Machine-learning estimates, not calculations

With ML-r²SCAN+rVV10, we obtain for F-43m SiC(111)B on P63/mmc MoS2(0001) a W$_{sep}$ of 0.59 J/m².

Calculations on LiZn(111) (Fd$\bar{3}$m) deposited on Dy$_{2}$O$_{2}$Te(103) (I4/mmm) with ML-r²SCAN+rVV10 (remark: this method failed a lab check: work of separation) yield a W$_{sep}$ of 0.96 J/m².

With ML-r²SCAN+rVV10, we obtain for Mo$_{3}$B$_{2}$(110) (P4/mbm) deposited on PdCoO$_{2}$(01$\bar{1}$2) (R$\bar{3}$m) a W$_{sep}$ of 3.8 J/m².

Calculations on TiAl-terminated Ti$_{3}$AlN(001) with a Pt(001) overlayer with ML-r²SCAN+rVV10 (remark: this method has passed no lab check, and failed one on pairs that react) yield a W$_{sep}$ of 5.35 J/m².

With ML-r²SCAN+rVV10, we obtain for ZrTe$_{3}$(001) (P2$_{1}$/m) deposited on TiGe$_{2}$(111) (Fddd) a W$_{sep}$ of 0.57 J/m².

Calculations on Zr$_{2}$InN(0001) (P6$_{3}$/mmc) deposited on Sr(0001) (P6$_{3}$/mmc) with ML-r²SCAN+rVV10 yield a W$_{sep}$ of 1.84 J/m².

Calculations on PdCu$_{3}$(100) (Pm$\bar{3}$m) deposited on HfO$_{2}$(100) (Pca2$_{1}$) with ML-r²SCAN+rVV10 (remark: this method failed a lab check: work of separation) yield a W$_{sep}$ of 1.34 J/m².

With ML-r²SCAN+rVV10, we obtain for HoS(100) (Fm$\bar{3}$m) deposited on Ta$_{2}$O$_{5}$(110) (C2/c) (remark: this method failed a lab check: work of separation) a W$_{sep}$ of 1.45 J/m².